Estimates, from a fitted model

For each compound: ML-estimated incompressibility [GPa]; ML-estimated enthalpy of formation from the elements [eV/atom]; ML-estimated highest Raman-active frequency [cm⁻¹]; ML-estimated atomic volume [Å³]; ML-estimated rigidity modulus [GPa]
GdFe₀.₇Bi₀.₃O₃ | 165, -2.70, 664, 12.56, 67
Ce₃N₄ | 132, -1.65, 641, 15.66, 65
In₃GaS₆ | 46.2, -0.83, 389, 23.4, 20.4
Na(CoSb3)4 | 90, -0.16, 262, 22.5, 49.2
Ir0.84Ru0.0288Au0.0312Os0.1 | 330, 0.04, 217, 14.28, 191
Zn0.07Mg0.93Te (F-43m) | 40.2, -1.04, 278, 32.4, 13.0
Os₂N | 387, 0.20, 537, 11.65, 146
Cr3SbTe3P2S8 | 31.0, -0.46, 545, 23.0, 18.3
TlBr3 | 12.7, -0.58, 220, 33.8, 5.7
GdAl₅Pd (P4/mmm) | 92, -0.58, 350, 18.34, 61
SnIn₆Ga₄S₁₆ | 40.6, -0.80, 396, 23.7, 19.1
Li₈Ga₂O₇ | 80, -2.26, 718, 9.69, 52
BaSrPrGa₆ | 49.6, -0.57, 219, 24.7, 34.3
Na₀.₂₅Li₀.₇₅ (Im3̄m) | 10.2, -0.01, 304, 25.3, 3.22
SeF (P2₁/c) | 11.7, -0.97, 461, 20.7, 6.4
CePd1.8Ge2.2 | 104, -0.82, 232, 18.98, 41.7
FeCoMo3O8 | 153, -1.85, 787, 10.96, 60
Cs₂₀Mn₃Ni₃Te₁₆ | 14.8, -1.03, 210, 44.8, 6.3
ZnAg₆O₄ | 88, -0.43, 566, 15.29, 15.8
Co₃Sn₁.₄Si₀.₆S₂ | 115, -0.45, 497, 14.92, 63
ReRuRhFe | 285, -0.06, 242, 13.40, 156
CeCu2Sn2 (I4/mmm) | 79, -0.46, 221, 20.9, 37.6
FeBi₂O₄ | 55, -1.35, 629, 15.49, 25.7
GaB₃ | 150, 0.03, 1038, 9.65, 110